Estimated by a model fitted to DFT

| Formula | Space group | System | Method | Remark | Result |
|---|---|---|---|---|---|
| wurtzite GaN | P63mc | Cl on N's site next to interstitial Cl | estimated HSE | shallow levels aren't counted | transition level ε(3+/+) measured down from the CBM 1.86 eV |
| wurtzite AlN | P63mc | Ga on N's site next to O on N's site | estimated HSE | shallow levels aren't counted | transition level ε(3+/2+) measured from the VBM 0.96 eV |
| zinc-blende ZnS | F-43m | C on Zn's site next to Na on Zn's site | ML-HSE | - | binding energy (positive if bound) for (C_Zn-Na_Zn)^{+} formed from C_Zn^{2+} + Na_Zn^{-} 1.26 eV |
| rhombohedral LaAlO3 | R-3c, No. 167 | (Ta_La + Li_Al) complex | surrogate HSE | - | binding energy (positive if bound) for (Li_Al-Ta_La)^{2+} formed from Li_Al^{0} + Ta_La^{2+} 0.63 eV |
| α-Al2O3 | - | (Ni_i + Zn_Al) complex | estimated HSE | - | binding energy (positive if bound) for (Zn_Al-Ni_i)^{+} formed from Zn_Al^{-} + Ni_i^{2+} 1.28 eV |
| cubic Sc2O3 | Ia-3 | Ge on Sc's site next to Zn on Sc's site | ML-predicted HSE | shallow levels aren't counted | transition level ε(2−/4−) measured from the VBM 5.67 eV |
| 4H-SiC | - | (Co_i + Sc_Si) complex | surrogate HSE | - | binding energy (positive if bound) for Fermi level at the valence band maximum 1.12 eV |
| zircon-type HfSiO4 | - | (In_Hf + Hf_Si) complex | estimated HSE | shallow levels aren't counted | transition level ε(−/3−) measured down from the CBM 0.32 eV |